Surrogate-model predictions

β-Ga2O3 in C2/m, interstitial Cu next to interstitial Li | surrogate HSE06 (remark: shallow levels aren't counted) | (+2/0) defect level above the top of the valence band 3.66 eV
hafnon (HfSiO4), Cd_Hf-Zr_Si pair | ML-HSE06 (remark: shallow levels aren't counted) | (0/−1) defect level above the top of the valence band 0.97 eV
4H-SiC, Ti_C-Zn_C pair | ML-estimated HSE06 (remark: shallow levels aren't counted) | (+1/0) defect level above the top of the valence band 0.96 eV
zincite (ZnO), Ta_Zn-Cu_i pair | ML-estimated HSE06 (remark: shallow levels aren't counted) | (+4/+3) defect level above the top of the valence band 1.35 eV
anatase (TiO2), Nb_Ti-P_O pair | ML-predicted HSE06 (remark: shallow levels aren't counted) | (+6/0) defect level above the top of the valence band 2.54 eV
2H-WSe2, Mn_W-Mo_W pair | estimated HSE06 (remark: shallow levels aren't counted) | (+1/0) defect level above the top of the valence band 0.5 eV
2H-WS2 in P63/mmc, Na on W's site next to interstitial O | ML-estimated HSE06 (remark: shallow levels aren't counted) | (−1/−2) defect level above the top of the valence band 0.95 eV
cubic MgO in Fm-3m, Br_O-H_i pair | surrogate HSE06 (remark: shallow levels aren't counted) | (+2/0) defect level above the top of the valence band 4.36 eV
monoclinic ZrO2, Mn_Zr-N_i pair | surrogate HSE06 (remark: shallow levels aren't counted) | (−2/−3) defect level above the top of the valence band 3.45 eV
tetragonal SrTiO3 in I4/mcm, Mo on Sr's site next to P on O's site | surrogate HSE06 (remark: shallow levels aren't counted) | (+8/+7) defect level above the top of the valence band 1.19 eV
2H-AlN, As_N-Sc_Al pair | surrogate HSE06 (remark: shallow levels aren't counted) | (+3/+2) defect level above the top of the valence band 0.55 eV
tetragonal ZrSiO4 in I41/amd, Ti_Si-H_i pair | estimated HSE06 (remark: shallow levels aren't counted) | (−1/−2) defect level above the top of the valence band 5.68 eV
zincblende Si0.5Ge0.5, Mn_Si-Pt_Si pair, alloy in an ordered configuration | ML-predicted HSE06 (remark: shallow levels aren't counted) | (+1/0) defect level above the top of the valence band 0.22 eV
diamond (C), Ge_C-Vac_C pair | ML-HSE06 (remark: shallow levels aren't counted) | (−1/−2) defect level above the top of the valence band 3.04 eV
alpha-Al2O3 in R-3c, Al_i-H_i pair | estimated HSE06 (remark: shallow levels aren't counted) | (+4/+2) defect level above the top of the valence band 3.3 eV
monoclinic HfO2 in P21/c, F_i-Mn_i pair | ML-predicted HSE06 (remark: shallow levels aren't counted) | (+1/0) defect level above the top of the valence band 2.99 eV